Estimated by a model fitted to DFT

Compound & Case & Method & Result \\
\hline
θ-aluminum oxide & migration of the iodine interstitial, charge state +1 & ML-r2SCAN & migration barrier 0.38 eV \\
m-hafnia & phosphorus–fluorine complex (P_Hf–F_i) & surrogate HSE06 & pair binding energy (> 0 is attractive) for Fermi level at the host's own trapped hole's level 0.35 eV \\